# Machine-learning estimates for real and hypothetical materials

ML-DFT (r2SCAN) run on Ti4Co7Sn6 in Im-3m finished: elastic shear modulus = 70 GPa
ML-hybrid DFT (HSE06) run on Si26.7Y7.7Sc2.2O53.9N9.5 glass (remark: a learned potential made the glass) finished: predicted electronic band gap taking tail states into account = 4.87 eV
ML-hybrid DFT (HSE06) run on Th5In3Ge6Sb6 in R-3m finished: predicted bandgap = 0.00 eV
ML-r²SCAN+rVV10 run on C11H12N4S2 in P-1 finished: m_h = 7.0 m_0